orthorhombic Mg2 Sn1 Te4 [Pnma] was studied in ML-HSE06, where its estimated band gap equals 1.2 eV.
triclinic F12 Hg2 Sr1 [P-1] was studied in ML-HSE06, where its estimated band gap equals 1.8 eV.
Within ML-HSE06, tetragonal As4 Ni5 O16 [P4/nbm] is found to have an estimated band gap of 0.9 eV.
tetragonal Ca9 O19 Tl6 V1 [P4<sub>2</sub>/m] was studied in ML-HSEsol, where its estimated band gap equals 0.7 eV.
HfZn4In4Ag2Se8S3 [I-42m] was studied in an ML model of an optimally tuned hybrid with spin-orbit coupling, where its estimated band gap equals 1.2 eV.
rhombohedral Ca2 Co3 Fe3 O18 Pb4 [R3m] was studied in ML-HSE06, where its estimated band gap equals 0.4 eV.
monoclinic Bi1 In3 Y3 [Cm] was studied in ML-HSE06, where its estimated band gap equals 0.0 eV.
monoclinic Be23 P14 Si3 [Pm] was studied in ML-DD-RSH-CAM with spin-orbit coupling, where its estimated band gap equals 0.8 eV.
TlNaB2Cl8 [P-3] was studied in ML-HSE06, where its estimated band gap equals 6.4 eV.
tetragonal Ag1 Al1 Cd2 S4 [I-42m] was studied in ML-HSE06, where its estimated band gap equals 2.5 eV.
Within ML-HSE06, tetragonal Ag2 O4 Pd1 [I4<sub>1</sub>/amd] is found to have an estimated band gap of 0.0 eV.
trigonal Cl2 Gd2 Sn1 [P-3m1] was studied in ML-HSE06, where its estimated band gap equals 0.2 eV.